Compound	Space group	System	Method	Remark	Result
InxGa1−xAs (x = 0.3125)/InxAl1−xAs (x = 0.5) heterojunction, pseudomorphic on In0.125Al0.875As(001)	-	-	ML-HSE06 with spin–orbit coupling	this method failed a lab check	VBM of In0.3125Ga0.6875As relative to In0.5Al0.5As 0.23 eV
Sc2HoN3 (112)	Immm	-	an ML model of the study of adsorption in HSE06 (starting from r2SCAN's structures)	-	HSE06 adsorption energy of H -0.50 eV
film of cubic AlP(100) on trigonal CaZn2As2(10-11)	-	-	ML-r2SCAN+rVV10 with HSE06 band edges	-	VBM of AlP relative to CaZn2As2 -1.26 eV
Y2Ru2Fe2C	C2/m	-	ML-DFT (r2SCAN)	-	estimated energy band gap 0.00 eV
non-crystalline Te58Ge19Sb15Si8	-	-	ML-hybrid DFT (HSE06)	a learned potential made the glass	estimated E_g excluding tail states 1.35 eV
tetragonal ZrSiSe(001)/hexagonal LaGa2(10-12)	-	-	ML-r2SCAN+rVV10	this method failed a lab check	interface separation energy 1.35 J/m2
bilayer ZrSeS	-	-	ML-r2SCAN+rVV10	this method failed a lab check	separation work 0.278 J/m2
non-crystalline Al2O3-doped SiO2 (8.7 mol% Al2O3)	-	-	ML-r2SCAN+rVV10	a learned potential made the glass	density 2.28 g/cc
Sn	I4/mmm	Ru in dilute solid solution	ML-DFT (r2SCAN)	-	ΔH_sol (elemental solute reference) 1.06 eV
film of monoclinic ZnWO4(110) on cubic FeSi(110), fit 2	-	-	ML-r2SCAN+rVV10 with HSE06 band edges	-	VBM of ZnWO4 relative to FeSi -3.04 eV
KMgPO4	P21	-	ML-r2SCAN+U and HSE06	-	static dielectric constant κ 6.02
DyPdPtO4	I4_1/amd	-	ML-DFT (r2SCAN)	-	electron-phonon resistivity at 300 K 28.3 micro-ohm cm
Ta2NbZn12N12	Cmmm	-	ML-DFT (r2SCAN)	-	estimated energy band gap 0.00 eV
CdV2O6	C2/m	In on V's site, in the growth that favours it most	ML-r2SCAN with HSE06 band edges	further charges may be stable	defect formation energy with E_F halfway between the VBM and CBM 3.77 eV
Hf2PtO6	P2_1/c	-	ML-DFT (r2SCAN)	-	direction-averaged phonon thermal conductivity of the isotopically pure crystal at 300 K from the Boltzmann transport equation with r2SCAN 10.6 W/m·K
NiGe(BO3)2 (01-12)	R-3	from the bulk band edges	ML-r2SCAN+U	-	E_vac − E_VBM 8.65 eV
non-crystalline S85Ge9Se6	-	-	ML-r2SCAN+rVV10	a learned potential made the glass	density 2.32 g/cc
Si1−xGex (x = 0.78125)/GaAs1−xPx (x = 0.1875) heterojunction, pseudomorphic on GaAs(001)	-	-	ML-HSE06 with spin–orbit coupling	this method failed a lab check	VBM of Si0.21875Ge0.78125 relative to GaAs0.8125P0.1875 0.46 eV
β-Al1.25Ga0.75O3/β-Al0.75Ga1.25O3 on β-Al0.25Ga1.75O3(001)	-	-	an ML model of a dielectric-dependent hybrid with spin–orbit coupling	this method failed a lab check	VBM of β-Al1.25Ga0.75O3 relative to β-Al0.75Ga1.25O3 -0.13 eV
non-crystalline SiO2-GeO2-ZrO2-TiO2 (16 mol% GeO2, 7 mol% ZrO2 and 6 mol% TiO2, balance SiO2)	-	-	ML-DFT (r2SCAN)	a learned potential made the glass	static dielectric constant 4.85
ordered CdTe0.5S0.5	P-4m2	Cd vacancy defect, defect formation energy minimized over growth conditions	ML-r2SCAN+rVV10 with HSE06 band edges	further charges may be stable	defect formation energy with E_F halfway between the VBM and CBM 1.57 eV
film of cubic InP(111)B on rhombohedral In2O3(0001)	-	-	ML-r2SCAN+rVV10 with HSE06 band edges	-	VBM of InP relative to In2O3 2.18 eV
amorphous Ta39Nb35Ba26 oxide	-	-	ML-DFT (r2SCAN)	a learned potential made the glass	static dielectric constant 17.0
AlxGa1−xAs (x = 0.375)/In0.3125Ga0.6875As0.5P0.5 heterojunction, pseudomorphic on InP(001)	-	-	ML-HSE06 with spin–orbit coupling	this method failed a lab check	VBM of Al0.375Ga0.625As relative to In0.3125Ga0.6875As0.5P0.5 0.00 eV
Ti3Rh5	Cmmm	-	ML-DFT (r2SCAN)	-	estimated energy band gap 0.00 eV
non-crystalline Te48Si25In18Se9	-	-	ML-r2SCAN+rVV10	a learned potential made the glass	formation energy per atom -0.13 eV per atom
iridium in nickel at 650 K	-	-	ML-DFT (r2SCAN)	-	grain-boundary segregation free energy ΔG_seg -0.21 eV
F-43m AlAs(110) on R-3m RbLaS2(0001)	-	-	ML-r2SCAN+rVV10 with HSE06 band edges	-	VBM of AlAs relative to RbLaS2 -1.19 eV
AgMg2AsS4	I-42m	Sr substituting for Ag	ML-hybrid DFT (HSE06)	further charges may be stable	(1+/0) thermodynamic transition level above the valence band edge 1.98 eV
PtGe on c-BN(110)	-	-	ML-DFT (r2SCAN)	-	specific interface energy γ_i 3.85 J/m2
Li7CrN4	P-43m	Cr vacancy (Vac_Cr) diffusion, path: the easiest	ML-r2SCAN on a learned potential's paths	-	migration barrier 2.65 eV
interface between Pd2Si and SiGe(100)	-	-	ML-DFT (r2SCAN)	-	specific interface energy γ_i 0.96 J/m2